# Output of a DFT surrogate (not first-principles results)

Within ML-r2SCAN+rVV10 with HSE06 band edges, a Tl(0001)/CaSnO<sub>3</sub>(001) stack is found to have a Schottky barrier Φ<sub>n</sub> of 0.73 eV.